Estimated by a model fitted to DFT

1. diamond cubic Si in Fd-3m, vacancy of Si next to interstitial N: ML-estimated HSE06 pairing energy for Fermi level at the valence band maximum (positive means attraction) 2.38 eV
2. wurtzite AlN in P63mc, C on N's site next to Fe on Al's site: estimated HSE06 (remark: shallow levels aren't counted) (4+/1+) CTL below the CBM 5.04 eV
3. A-La2O3, complex of a Cu-for-La substitution and the Cl interstitial: surrogate HSE06 pairing energy for Fermi level in the middle of the gap (positive means attraction) 1.2 eV
4. monoclinic ZrO2, complex of an I-for-O substitution and a Zn-for-Zr substitution: ML-HSE06 pairing energy for I_O^{•} + Zn_Zr′′ ⇌ (I_O-Zn_Zr)′ (positive means attraction) 1.9 eV
5. 3C-SiC in F-43m, Cd on C's site next to interstitial F: surrogate HSE06 (remark: shallow levels aren't counted) (0/1-) CTL above the VBM 1.11 eV
6. wurtzite GaN in P6_3mc, complex of a Cu-for-Ga substitution and the Be interstitial: surrogate HSE06 (remark: shallow levels aren't counted) (1+/0) CTL above the VBM 0.57 eV
7. sapphire (Al2O3), complex of a Si-for-O substitution and the N interstitial: ML-estimated HSE06 (remark: shallow levels aren't counted) (7+/5+) CTL above the VBM 0.21 eV
8. monoclinic HfO2 in P21/c, Nb on Hf's site next to Ti on Hf's site: ML-estimated HSE06 (remark: shallow levels aren't counted) (1-/2-) CTL above the VBM 4.77 eV